Machine-learning estimates, not calculations

We ran ML-r2SCAN+rVV10 on a film of Y(0001) on BaO-terminated BaTiO3(001) (remark: this method failed a lab check: a work of adhesion's change between two substrates) and found that its work of separation W_sep is 1.05 J m⁻².
We ran ML-r2SCAN+rVV10 on hexagonal NbAu2(10-10) deposited on tetragonal Ba2ZnN2(110) (remark: this method failed a lab check: work of separation) and found that its work of separation W_sep is 2.8 J m⁻².
We ran ML-r2SCAN+rVV10 on I41md NbP(001) on Fm-3m NdSe(100) and found that its work of separation W_sep is 2.3 J m⁻².
We ran ML-r2SCAN+rVV10 on hexagonal Hf(10-10) deposited on tetragonal V5Si3(101) and found that its work of separation W_sep is 4.51 J m⁻².
When bcc Mo(100) deposited on rhombohedral Bi2Te2Se(0001) is calculated with ML-r2SCAN+rVV10 (remark: this method failed a lab check: work of separation), the work of separation W_sep is 2.17 J m⁻².
When rhombohedral Y2C(10-14) deposited on orthorhombic La3TaO7(001) is calculated with ML-r2SCAN+rVV10 (remark: this method failed a lab check: work of separation), the work of separation W_sep is 2.13 J m⁻².
When orthorhombic SrSnO3(001) deposited on half-Heusler NbFeSb(110) is calculated with ML-r2SCAN+rVV10, the work of separation W_sep is 2.53 J m⁻².
When a film of Cu3Au(111) on Sc-terminated ScB2(11−21) is calculated with ML-r2SCAN+rVV10 (remark: this method has passed no lab check, and failed one on pairs that react), the work of separation W_sep is 2.44 J m⁻².
When antifluorite Ir2P(110) deposited on tetragonal NiF2(100) is calculated with ML-r2SCAN+rVV10 (remark: this method failed a lab check: work of separation), the work of separation W_sep is 0.62 J m⁻².
When Fm-3m LaBi(100) on I-43d Bi4Si3O12(100) is calculated with ML-r2SCAN+rVV10 (remark: this method failed a lab check: work of separation), the work of separation W_sep is 1.57 J m⁻².
We ran ML-r2SCAN+rVV10 on tetragonal Y2BiO2(001) deposited on orthorhombic InI(010) (remark: this method failed a lab check: work of separation) and found that its work of separation W_sep is 1.49 J m⁻².
We ran ML-r2SCAN+rVV10 on tetragonal Ba2ZnN2(110) deposited on monoclinic ScNbO4(110) and found that its work of separation W_sep is 1.48 J m⁻².